Machine-learning estimates, not calculations

Q: What does ML-estimated r2SCAN+rVV10 give for Ca(111) on Hf-ended SrHfO3(101) (orthorhombic perovskite structure) (remark: this method failed a lab check: a work of adhesion's change between two substrates)?
A: The reversible work per unit area to separate the interface into two free surfaces is 1.3 J/m^2.

Q: What does ML-estimated r2SCAN+rVV10 give for a V(111)/Cr(110) junction?
A: The work per unit area to separate the interface into two free surfaces is 4.1 J/m^2.

Q: What does ML-estimated r2SCAN+rVV10 give for a MgSb2O6(001)/Ba2ZrO4(001) junction?
A: The work per unit area to separate the interface into two free surfaces is 1.26 J/m^2.

Q: What does ML-estimated r2SCAN+rVV10 give for an orthorhombic SrZrO3(001)/BeS(110) junction?
A: The work per unit area to separate the interface into two free surfaces is 1.78 J/m^2.

Q: What does ML-estimated r2SCAN+rVV10 give for Ca(111) on HfC(001) (rock salt structure) (remark: this method has passed no lab check, and failed one on pairs that react)?
A: The reversible work per unit area to separate the interface into two free surfaces is 1.7 J/m^2.

Task: estimate the ML-estimated r2SCAN+rVV10 result for R-3m SrCN2(01-12) on F-43m AlAs(100).
Answer: work per unit area to separate the interface into two free surfaces 1.08 J/m^2

Q: What does ML-estimated r2SCAN+rVV10 give for a PdCu3(110)/AuSn(10-11) junction?
A: The work per unit area to separate the interface into two free surfaces is 2.56 J/m^2.

Q: What does ML-estimated r2SCAN+rVV10 give for Fm-3m Cu(110) on Fm-3m AgBr(110) (remark: this method failed a lab check: work of separation)?
A: The work per unit area to separate the interface into two free surfaces is 1.52 J/m^2.

Q: What does ML-estimated r2SCAN+rVV10 give for a TaN(10-10) (P-6m2)/ScTe(10-11) junction?
A: The work per unit area to separate the interface into two free surfaces is 1.71 J/m^2.

Q: What does ML-estimated r2SCAN+rVV10 give for Ni(111) on a RhSi(110) (FeSi type) substrate (remark: this method has passed no lab check, and failed one on pairs that react)?
A: The reversible work per unit area to separate the interface into two free surfaces is 3.68 J/m^2.

Task: estimate the ML-estimated r2SCAN+rVV10 result for a Ti5Al2C3(0001)/NaLuS2(10-14) junction (remark: this method failed a lab check: work of separation).
Answer: work per unit area to separate the interface into two free surfaces 1.62 J/m^2

Task: estimate the ML-estimated r2SCAN+rVV10 result for a BeS(110)/AlSb(110) junction.
Answer: work per unit area to separate the interface into two free surfaces 0.24 J/m^2

Q: What does ML-estimated r2SCAN+rVV10 give for CuAu(101) on TiSi2(111) (C49 structure) (remark: this method has passed no lab check, and failed one on pairs that react)?
A: The reversible work per unit area to separate the interface into two free surfaces is 2.38 J/m^2.

Q: What does ML-estimated r2SCAN+rVV10 give for Pm-3m Ni3Ge(110) on F-43m ZnTe(110) (remark: this method failed a lab check: work of separation)?
A: The work per unit area to separate the interface into two free surfaces is 2.18 J/m^2.

Task: estimate the ML-estimated r2SCAN+rVV10 result for P6222 NbSi2(10-10) on Pm-3m KMgF3(110) (remark: this method failed a lab check: work of separation).
Answer: work per unit area to separate the interface into two free surfaces 0.82 J/m^2

Task: estimate the ML-estimated r2SCAN+rVV10 result for a Hf3Al3C5(0001)/Na(111) junction.
Answer: work per unit area to separate the interface into two free surfaces 1.21 J/m^2